Machine-learning estimates:

ML-r²SCAN+rVV10 run on LiBa3US6 (#167) finished: electron effective mass = 6.1 m₀
ML-r²SCAN+U run on Rb3NiF7 (P4/mbm) finished: electron effective mass = 10.0 m₀
ML-DFT (r2SCAN) run on Sr3CaNb2O9 (#14) finished: electron effective mass = 1.22 m₀
ML-DFT (r2SCAN) run on C6H4ClIO2S (#14) finished: electron effective mass = 4.9 m₀
ML-r²SCAN+U run on CuGa4O7 (#63) finished: electron effective mass = 6.3 m₀
ML-r²SCAN+rVV10 run on Be3PtTe4 (P42/mmc) finished: electron effective mass = 0.45 m₀
ML-DFT (r2SCAN) run on K6SbO5Br (#216) finished: electron effective mass = 0.50 m₀
ML-r²SCAN+rVV10 run on NaAc2US6 (#40) finished: electron effective mass = 8.6 m₀
ML-DFT (r2SCAN) run on HgSnGeO5 (C2/c) finished: electron effective mass = 0.248 m₀
ML-r²SCAN+U run on SrCo2VCl8 (P4/mmm) finished: electron effective mass = 17.5 m₀
ML-DFT (r2SCAN) run on Ba2CaV2O8 (#160) finished: electron effective mass = 3.3 m₀
ML-DFT (r2SCAN) run on KTbSe2 (R-3m) finished: electron effective mass = 0.51 m₀